formula, method, remark, work of separation [J/m²]
"B2 PrCd(110) deposited on antiperovskite Ti3AlC(110), fit 2", ML-r2SCAN+rVV10, this method failed a lab check, 2.71
"cubic strontium sulfide (100) deposited on rhombohedral barium titanate (11-20), fit 2", ML-r2SCAN+rVV10, this method failed a lab check, 0.61
orthorhombic lanthanum ferrite (100) deposited on cubic sodium chloride (100), ML-r2SCAN+rVV10, this method failed a lab check, 0.60
orthorhombic magnesium germanium nitride (120) deposited on hexagonal tantalum disilicide (10-10), ML-r2SCAN+rVV10, this method failed a lab check, 3.11
cubic Co2MnSi(111) deposited on orthorhombic indium phosphate (011), ML-r2SCAN+rVV10, this method failed a lab check, 2.08
"cubic calcium fluoride (110) deposited on rhombohedral neodymium aluminate (01-12), fit 3", ML-r2SCAN+rVV10, this method failed a lab check, 1.46
cubic iron rhodium (100) deposited on trigonal hafnium ditelluride (0001), ML-r2SCAN+rVV10, this method failed a lab check, 1.47
tetragonal Sr2ZnN2(001) deposited on hexagonal tungsten disulfide (0001), ML-r2SCAN+rVV10, this method failed a lab check, 0.65
Cmcm CrB(010) on P6322 BaAl2O4(10-10), ML-r2SCAN+rVV10, this method failed a lab check, 2.04
orthorhombic Ag2BaSnS4(010) deposited on rhombohedral iron borate (0001), ML-r2SCAN+rVV10, this method failed a lab check, 0.67
rhombohedral La2GeI2(0001) deposited on antifluorite beryllium carbide (111), ML-r2SCAN+rVV10, this method failed a lab check, 0.25
cubic cadmium telluride (110) deposited on tetragonal SrAu2O4(112), ML-r2SCAN+rVV10, this method failed a lab check, 1.43